Machine-learning estimates, not calculations

ML-estimated r2SCAN+rVV10 gives MgAl2C2(0001) [P-3m1] deposited on ZrSiO4(100) [I41/amd] a separation work of 1.36 J/m^2. ML-estimated r2SCAN+rVV10 predicts that NiSb2(010) [Pnnm] deposited on Al(111) [Fm-3m] has a separation work of 1.15 J/m^2. ML-estimated r2SCAN+rVV10 gives Na(110) on TiSi(001) (FeB structure) (remark: this method has passed no lab check, and failed one on pairs that react) an ideal work of separation (W_sep) of 1.03 J/m^2. ML-estimated r2SCAN+rVV10 gives ZrW2(111) [Fd-3m] deposited on NbSi2(10-10) [P6222] a separation work of 5.04 J/m^2. ML-estimated r2SCAN+rVV10 gives P4/nmm NdOCl(001) on P63/mmc LaSeF(10-14) a separation work of 0.64 J/m^2. ML-estimated r2SCAN+rVV10 predicts that HfSiO4(110) [I41/amd] deposited on MgV2O6(001) [C2/m] has a separation work of 1.16 J/m^2. ML-estimated r2SCAN+rVV10 gives Ca3PN(100) [Pm-3m] deposited on BiOI(001) [P4/nmm] a separation work of 0.45 J/m^2. ML-estimated r2SCAN+rVV10 gives Zn(0001) [P63/mmc] deposited on LaPb3(110) [Pm-3m] a separation work of 1.24 J/m^2. ML-estimated r2SCAN+rVV10 gives Fm-3m YPo(100) on Pm-3m VTc(100) a separation work of 2.46 J/m^2. ML-estimated r2SCAN+rVV10 gives Li2Te(110) [Fm-3m] deposited on KCl(100) [Fm-3m] a separation work of 0.32 J/m^2. ML-estimated r2SCAN+rVV10 predicts that P-6m2 TaN(10-10) on Pnma ZrPtGe(001) has a separation work of 1.75 J/m^2. ML-estimated r2SCAN+rVV10 gives MoS2(0001) [P63/mmc] deposited on RuSb2(010) [Pnnm] a separation work of 0.33 J/m^2. ML-estimated r2SCAN+rVV10 gives MoSi2(001) [I4/mmm] deposited on CdO(100) [Fm-3m] (remark: this method failed a lab check: work of separation) a separation work of 3.09 J/m^2. ML-estimated r2SCAN+rVV10 predicts that I4/mcm Zr2Si(101) on Pm-3m Sr3BiN(100) (remark: this method failed a lab check: work of separation) has a separation work of 1.61 J/m^2. ML-estimated r2SCAN+rVV10 predicts that I41/amd Mo2N(001) on P63/mmc Ti3Al(10-10) has a separation work of 4.21 J/m^2. ML-estimated r2SCAN+rVV10 gives YMg(100) [Pm-3m] deposited on In2S3(001) [I41/amd] (remark: this method failed a lab check: work of separation) a separation work of 3.24 J/m^2.